Surrogate-model predictions

1. 2H-MoS2 (P63/mmc), N on S's site next to a vacancy of S: ML-predicted HSE06 (remark: shallow levels aren't counted) transition level above valence band (+1/0) 0.25 eV
2. diamond-cubic Ge (Fd-3m), Al on Ge's site next to Zn on Ge's site: ML-HSE06 binding energy (positive if they attract) (Fermi level at the valence band's top) -0.13 eV
3. α-Al2O3 (R-3c), As on Al's site next to Mo on Al's site: ML-estimated HSE06 (remark: shallow levels aren't counted) transition level above valence band (-3/-4) 8.03 eV
4. β-Si3N4 (P63/m), Al on Si's site next to Na on Si's site: surrogate HSE06 (remark: shallow levels aren't counted) transition level above valence band (-1/-2) 1.62 eV
5. wurtzite GaN (P63mc), Be on Ga's site next to Mo on Ga's site: ML-HSE06 (remark: shallow levels aren't counted) transition level above valence band (+2/+1) 1.28 eV
6. elemental silicon, complex formed by a substitutional gold dopant and a nitrogen interstitial defect: surrogate HSE06 binding energy (positive if they attract) (Au_Si(0) + N_i(+1) → Au_Si–N_i(+1)) 1.1 eV
7. BN (F-43m), vacancy of B next to interstitial Cu: estimated HSE06 (remark: shallow levels aren't counted) transition level below conduction band (-1/-2) 2.55 eV
8. monoclinic gallia, complex formed by tantalum at the gallium position and a nitrogen interstitial defect: ML-estimated HSE06 (remark: shallow levels aren't counted) transition level above valence band (+1/0) 3.88 eV
9. monoclinic hafnium dioxide, complex formed by iron at the hafnium position and yttrium at the hafnium position: ML-predicted HSE06 binding energy (positive if they attract) (between neutral defects) 0.76 eV
10. aluminium nitride, complex formed by iron at the aluminum position and a nitrogen vacancy: ML-HSE06 binding energy (positive if they attract) (Fe_Al(-1) + v_N(-1) → Fe_Al–v_N(-2)) 1.5 eV
11. zinc-blende Si₀.₅Ge₀.₅ (F-43m), complex formed by tin at the germanium position and a nickel interstitial defect, atomically ordered alloy: ML-estimated HSE06 binding energy (positive if they attract) (between neutral defects) 0.07 eV
12. low quartz (silicon dioxide), complex formed by lithium at the silicon position and an oxygen vacancy: ML-estimated HSE06 (remark: shallow levels aren't counted) transition level above valence band (-1/-2) 5.35 eV
13. monoclinic indium gallium zinc oxide (P2/m), complex formed by arsenic at the oxygen position and yttrium at the indium position, atomically ordered alloy: ML-HSE06 binding energy (positive if they attract) (As_O(+2) + Y_In(0) → As_O–Y_In(+2)) 0.29 eV
14. alpha-quartz germanium oxide (P3₁21), complex formed by boron at the germanium position and gallium at the germanium position: ML-estimated HSE06 binding energy (positive if they attract) (between neutral defects) 1.07 eV
15. tetragonal strontium titanium oxide, oxygen-vacancy-assisted migration of oxygen-site selenium, q = +2: ML-HSE06 migration barrier 1.13 eV
16. cubic calcium difluoride (Fm-3m), complex formed by beryllium at the calcium position and antisite calcium on the fluorine sublattice: surrogate HSE06 (remark: shallow levels aren't counted) transition level above valence band (+4/+3) 1.87 eV
17. tetragonal hafnium orthosilicate (I4₁/amd), complex formed by yttrium at the hafnium position and a silicon vacancy: ML-estimated HSE06 binding energy (positive if they attract) (Y_Hf(-1) + v_Si(-1) → Y_Hf–v_Si(-2)) 0.03 eV
18. HfZrO4 (Pc), C on O's site next to Ti on Zr's site, an ordered alloy: surrogate HSE06 binding energy (positive if they attract) (between neutral defects) 1.08 eV
19. cubic scandium(III) oxide, complex formed by titanium at the scandium position and a nitrogen interstitial defect: surrogate HSE06 (remark: shallow levels aren't counted) transition level above valence band (-2/-3) 5.06 eV
20. rhombohedral lithium metatantalate, diffusion of interstitial cobalt, q = +3: estimated HSE06 migration barrier 2.38 eV
21. bixbyite yttrium(III) oxide, complex formed by nitrogen at the oxygen position and silicon at the oxygen position: ML-estimated HSE06 binding energy (positive if they attract) (between neutral defects) 2.26 eV
22. cubic BAs (F-43m), K on B's site next to interstitial F: ML-estimated HSE06 (remark: shallow levels aren't counted) transition level above valence band (+1/-1) 0.47 eV
23. wurtzite BeO (P63mc), Ga on Be's site next to O on Be's site: estimated HSE06 binding energy (positive if they attract) (Fermi level at mid-gap) 0.44 eV
24. Si2N2O (Cmc21), Al on Si's site next to Hf on Si's site: estimated HSE06 (remark: shallow levels aren't counted) transition level below conduction band (-1/-3) 0.16 eV